Surrogate-model predictions

{"formula": "In0.5Ga0.5As, with In and Ga in alternate (001) planes (the real alloy is mostly random)", "case": "Hf_Ga-V_In complex", "xc": "ML-predicted HSE06", "binding energy (attraction positive) for Hf_Ga(+1) + v_In(-1) → Hf_Ga–v_In(0) [eV]": 0.52}
{"formula": "monoclinic HfO2", "case": "nearest-neighbour configuration of Sr substituting for Hf and Se on the O sublattice", "xc": "ML-estimated HSE06", "binding energy (positive if they attract) (between neutral defects) [eV]": 2.97}
{"formula": "diamond cubic Si", "sg": "Fd-3m", "case": "nearest-neighbour configuration of O substituting for Si and one Ni atom in an interstitial position", "xc": "ML-predicted HSE06", "binding energy (Fermi level at the conduction band's bottom) [eV]": 0.99}
{"formula": "HfZrO4", "sg": "Pc", "case": "nearest-neighbor pair of an extra, interstitial iron atom and a fluorine atom occupying an oxygen site, an ordered alloy", "xc": "ML-predicted HSE06", "charge-neutral pair binding energy [eV]": 0.4}
{"formula": "hexagonal La2O3", "case": "1NN complex of a single Sn atom replacing La with Ga on the O sublattice", "xc": "surrogate HSE06", "binding energy (attraction positive) for Ga_O(+1) + Sn_La(+1) → Ga_O–Sn_La(+2) [eV]": 1.56}
{"formula": "monoclinic ZrO2", "case": "Sc at a site normally held by Zr immediately neighbouring the Zr vacancy", "xc": "ML-estimated HSE06", "binding energy (positive if they attract) (Sc_Zr(-1) + v_Zr(-4) → Sc_Zr–v_Zr(-5)) [eV]": -0.57}
{"formula": "diamond", "case": "As atom occupying a C site next to a N_i interstitial", "xc": "ML-HSE06", "pair binding energy (As_C(+1) + N_i(0) → As_C–N_i(+1)) [eV]": 0.01}
{"formula": "wurtzite GaN", "case": "C substituting for Ga directly beside the Cl interstitial", "xc": "ML-estimated HSE06", "binding energy (positive if they attract) (between neutral defects) [eV]": 3.02}
{"formula": "α-Al2O3", "case": "complex of substitutional Zr on the Al site and one Na atom in place of a host Al atom at nearest-neighbour separation", "xc": "ML-HSE06", "pair binding energy (Na_Al(-2) + Zr_Al(+1) → Na_Al–Zr_Al(-1)) [eV]": 1.25}
{"formula": "alpha-quartz GeO2", "case": "Cd on Ge's site next to Hf on Ge's site", "xc": "ML-estimated HSE06", "complex binding energy with E_F at the conduction band's bottom [eV]": 0.14}
{"formula": "rutile SnO2", "sg": "P42/mnm", "case": "interstitial beryllium paired with an extra, interstitial copper atom", "xc": "ML-estimated HSE06", "association energy for Be_i(+2) + Cu_i(+2) → Be_i–Cu_i(+4) [eV]": -1.21}
{"formula": "zinc-blende InP", "case": "B substituting for In paired with S replacing a P atom", "xc": "ML-HSE06", "energy gain upon B_In(0) + S_P(+1) → B_In–S_P(+1) [eV]": -0.06}
{"formula": "alpha-quartz SiO2", "sg": "P3221", "case": "Mg on Si's site next to Zn on Si's site", "xc": "estimated HSE06", "binding energy of the neutral pair [eV]": 2.96}
{"formula": "InGaZnO4", "sg": "P2/m", "case": "Y-on-Zn substitution immediately neighbouring a single Sn atom replacing Ga, an ordered alloy", "xc": "estimated HSE06", "binding energy in the neutral charge state [eV]": -0.29}
{"formula": "sinoite (Si2N2O)", "case": "Ba at a Si site paired with P replacing a Si atom", "xc": "ML-predicted HSE06", "binding energy (positive if they attract) (Ba_Si(-1) + P_Si(+1) → Ba_Si–P_Si(0)) [eV]": 1.5}
{"formula": "wurtzite AlN", "case": "vacancy of N next to interstitial Cr", "xc": "ML-HSE06", "binding energy (positive if they attract) (between neutral defects) [eV]": 2.71}
{"formula": "4H-SiC", "case": "Cl_C-Cl_C pair", "xc": "surrogate HSE06", "binding energy of the pair in charge state 0 [eV]": 1.17}
{"formula": "β-Ga2O3", "sg": "C2/m", "case": "single Zr atom replacing Ga next to the Na_Ga substitutional defect", "xc": "ML-predicted HSE06", "neutral complex dissociation energy [eV]": 3.72}
{"formula": "bixbyite In2O3", "case": "Be at a site normally held by In and a single Zr atom replacing In side by side", "xc": "ML-predicted HSE06", "energy gain upon Be_In(-1) + Zr_In(+1) → Be_In–Zr_In(0) [eV]": 0.52}
{"formula": "ZrSiO4", "sg": "I41/amd", "case": "Be_Si-V_O pair", "xc": "ML-estimated HSE06", "charge-conserving binding energy for Be_Si(0) + v_O(+2) → Be_Si–v_O(+2) [eV]": 2}
{"formula": "wurtzite ZnO", "case": "nearest-neighbor pair of tin replacing a zinc atom and bromine at an oxygen site", "xc": "ML-predicted HSE06", "association energy for Br_O(+1) + Sn_Zn(+2) → Br_O–Sn_Zn(+3) [eV]": -1.23}
{"formula": "beta-Si3N4", "sg": "P63/m", "case": "C at a Si site paired with Y in place of one Si atom", "xc": "ML-predicted HSE06", "binding energy of the pair in charge state -1 [eV]": 0.95}
{"formula": "zinc-blende ZnS", "case": "nearest-neighbor pair of interstitial H and interstitial C", "xc": "surrogate HSE06", "binding energy (positive if they attract) (between neutral defects) [eV]": 2.32}
{"formula": "h-BN", "sg": "P63/mmc", "case": "vacancy on the B sublattice directly beside the Cl_N substitutional defect", "xc": "surrogate HSE06", "energy released by the reaction Cl_N(+1) + v_B(-2) → Cl_N–v_B(-1) [eV]": 7.54}
{"formula": "zinc-blende GaSb", "sg": "F-43m", "case": "nearest-neighbor pair of Ge replacing a Ga atom and Ca on the Ga site", "xc": "estimated HSE06", "neutral binding energy [eV]": 1.02}
{"formula": "Ge-I", "case": "Mn interstitial beside a missing Ge atom", "xc": "ML-estimated HSE06", "stabilization energy of the pair in v_Ge(-3) + Mn_i(+1) → v_Ge–Mn_i(-2) [eV]": 2.58}
{"formula": "cubic GaP", "case": "one Ca atom in place of a host Ga atom and a vacancy on the P sublattice side by side", "xc": "ML-predicted HSE06", "binding energy (positive if they attract) (Ca_Ga(-1) + v_P(-1) → Ca_Ga–v_P(-2)) [eV]": 0.59}
{"formula": "zinc-blende GaAs", "sg": "F-43m", "case": "Se on As's site next to a vacancy of As", "xc": "surrogate HSE06", "charge-conserving binding energy for Se_As(+1) + v_As(+1) → Se_As–v_As(+2) [eV]": -0.04}
{"formula": "tetragonal SrTiO3", "case": "La on Ti's site next to Nb on Sr's site", "xc": "ML-estimated HSE06", "complex binding energy with E_F at the conduction band's bottom [eV]": 0.23}
{"formula": "anatase TiO2", "case": "complex of substitutional yttrium on the titanium sublattice and a carbon interstitial", "xc": "ML-HSE06", "binding energy when E_F lies at the host's own trapped hole's level [eV]": -0.29}
{"formula": "bixbyite Y2O3", "case": "interstitial Li atom as a nearest neighbour of Sc occupying one Y site", "xc": "ML-predicted HSE06", "binding energy for Sc_Y(0) + Li_i(0) → Sc_Y–Li_i(0) [eV]": 0.47}